Machine-learning estimates, not calculations

Crystal & Functional & Remark & Result \\
\hline
Cs2HgO2 (001) [I4/mmm] with a SrMg (100) [Pm-3m] overlayer & ML-estimated r²SCAN+rVV10 & this method failed a lab check: work of separation & work of separation per unit area 1 J/m² \\
In(101) on MoB2(01−12) (rhombohedral MoB2 structure) & ML-estimated r²SCAN+rVV10 & this method has passed no lab check, and failed one on pairs that react & interface separation energy 2.3 J/m² \\
Y2C3 (100) [I-43d] with a Ta (110) [Im-3m] overlayer & ML-estimated r²SCAN+rVV10 & - & work of separation per unit area 3 J/m² \\
CaMg2Bi2 (0001) [P-3m1] with a Rb2HgO2 (001) [I4/mmm] overlayer & ML-estimated r²SCAN+rVV10 & - & work of separation per unit area 0.6 J/m² \\
Ti2AlN (10-10) [P6_3/mmc] with a NbPd3 (112) [I4/mmm] overlayer & ML-estimated r²SCAN+rVV10 & - & work of separation per unit area 2.4 J/m² \\
CaTi2O4 (010) [Cmcm] with a Hf3Si2 (111) [P4/mbm] overlayer & ML-estimated r²SCAN+rVV10 & - & work of separation per unit area 2.5 J/m² \\
Fm-3m Rh(100) on I4/mcm Co2B(211) & ML-estimated r²SCAN+rVV10 & - & work of separation per unit area 4.9 J/m² \\
LaGaO3 (100) [Pnma] with a Sb2S3 (100) [Pnma] overlayer & ML-estimated r²SCAN+rVV10 & - & work of separation per unit area 0.5 J/m² \\
TlErS2 (0001) [R-3m] with a CaGeN2 (110) [I-42d] overlayer & ML-estimated r²SCAN+rVV10 & - & work of separation per unit area 0.4 J/m² \\
TaC (100) [Fm-3m] with a Ta3Al2C (100) [P4_132] overlayer & ML-estimated r²SCAN+rVV10 & - & work of separation per unit area 3.4 J/m² \\
DyCl3 (010) [Cmcm] with a BaF2 (111) [Fm-3m] overlayer & ML-estimated r²SCAN+rVV10 & - & work of separation per unit area 0.2 J/m² \\
P41212 Ti5Si4(100) on F-43m BeS(111)A & ML-estimated r²SCAN+rVV10 & this method failed a lab check: work of separation & work of separation per unit area 1.9 J/m² \\
MoS2 (0001) [R3m] with a SrPd2 (111) [Fd-3m] overlayer & ML-estimated r²SCAN+rVV10 & this method failed a lab check: work of separation & work of separation per unit area 1.2 J/m² \\
MoSi2 (101) [I4/mmm] with a LaRu2 (110) [Fd-3m] overlayer & ML-estimated r²SCAN+rVV10 & - & work of separation per unit area 3.8 J/m² \\
P6/mmm ZrB2(0001) on P63/mmc NbSe2(0001) & ML-estimated r²SCAN+rVV10 & - & work of separation per unit area 2.8 J/m² \\
P63/mmc Re(10-11) on P63/mmc Tm(10-11) & ML-estimated r²SCAN+rVV10 & - & work of separation per unit area 4 J/m² \\